# Output of a DFT surrogate

## orthorhombic Ag3PS4(010) deposited on monoclinic LaTaO4(011)
ML-r2SCAN+rVV10 with HSE06 band edges results
valence offset (film less substrate): 1.91 eV

## MgNi2Mn3(PO4)6 (R3, No. 146)
ML-DFT-r2SCAN results
bulk modulus: 145 GPa

## InNb3O8 (Cmcm, No. 63)
ML-DFT-r2SCAN results
electronic permittivity: 4.89

## Mg2CaMoO6 (I4/m, No. 87), (001) slab, from the bulk band edges
ML-DFT-HSE06 results
ionization potential: 7.04 eV

## NaZn2ScSe4 (I-42m, No. 121)
ML-r2SCAN+rVV10 results
hole mass: 1.24 m_e

## Ta3Os on top of amorphous HfSiO4
ML-DFT-r2SCAN results
remark: a learned potential made the glass
unrelaxed work of separation: 2.32 J/m²

## AlMo7O12 (R-3, No. 148)
ML-DFT-HSE06 results
electronic permittivity: 6.30

## amorphous As54Al34Th12 oxide
an ML model of a learned potential results
density: 3.77 g/cm³

## VRuO5 (Cm, No. 8)
ML-r2SCAN+U+rVV10 results
remark: without LO-TO splitting
highest zone-center phonon: 905 cm-1

## LuTaO4 (I4_1/a, No. 88), (001) slab, from the bulk band edges
ML-DFT-HSE06 results
ionization potential: 8.82 eV

## NaSbTe2 (P-3m1), (01-11) surface
ML-r2SCAN+rVV10 results
surface energy: 0.35 J/m2

## Ca5AgZn4 (Pbam)
ML-DFT-r2SCAN results
formation energy: -0.23 eV/atom